Estimates, from a fitted model

Columns: ML-estimated total thermal conductivity [W/(m K)]; ML-estimated bulk modulus [gigapascals]; ML-estimated highest optical phonon frequency [cm⁻¹]; ML-estimated formation enthalpy [eV/atom]
CrCoSnTe5 = 1.2 34.8 236 -0.28
Sc₀.₁₉Yb₁.₈₁Si₂O₇ = 4.2 151 1038 -3.5
K₉BiO₆ = 1.2 32.6 458 -1.4
Ca₈In₃ (R3̄c, No. 167) = 3.9 28.7 196 -0.38
barium disulfate = 1.6 29.8 1310 -2.1
K₃BN₂ = 2.5 33.8 1667 -0.59
Cu₃NbS₃.₉₁Se₀.₀₉ = 3.8 43.2 432 -0.71
In₃Ag₄BiS₈ = 0.43 59 301 -0.44
Cu₀.₆Cd₀.₄O = 4.4 97 582 -1.0
rhodium bromide = 2.0 23.5 247 -0.59
AgAs₂ = 4.0 65 245 0.01
MgPt2Se3 = 2.4 84 276 -0.67
Er₀.₂Ce₀.₈YbO₃ = 2.7 142 614 -3.8
SrDySi₂Ga₂O₂N₅ = 3.0 138 1022 -1.7
Ca₃Sn₂O₇ = 3.7 147 701 -2.7
RbZn₂Te₅Ag₅ = 0.30 35.2 180 -0.38